Estimates, from a fitted model

Columns: ML-estimated fundamental gap [eV]; ML-estimated enthalpy of formation [eV atom⁻¹]; ML-estimated atomic volume [Å³]
Mg$_{2}$PSi$_{2}$As$_{3}$ is 1.91, -0.43, 22
rubidium thallium sulfide Rb$_{1.92}$Tl$_{0.08}$S is 2.53, -1.21, 38
rubidium erbium lithium sulfide Rb$_{2}$Er$_{4}$Li$_{4}$S$_{9}$ is 3.20, -2.01, 22
ZnPd2Se3 is 0.89, -0.49, 20
Al$_{4}$HoCa$_{4}$KO$_{12}$ is 6.04, -3.38, 13.7
lithium neodymium molybdenum oxide LiNd$_{9}$Mo$_{16}$O$_{35}$ is 1.11, -2.56, 12.8
cesium potassium zinc chloride Cs$_{3}$K$_{4}$Zn$_{2}$Cl$_{11}$ is 6.53, -2.09, 31
Se$_{0.06}$S$_{0.94}$O is 3.09, -0.85, 18.6